Estimated by a model fitted to DFT

Calculations on hexagonal Zr$_5$Ge$_3$ (0001) covered by fcc Rh (110) with ML-predicted r2SCAN+rVV10 yield a separation work of 5.54 J m-2.

With ML-predicted r2SCAN+rVV10, we obtain for orthorhombic SrSnO$_3$ (010) covered by bcc Nb (100) (remark: this method failed a lab check: work of separation) a separation work of 3.55 J m-2.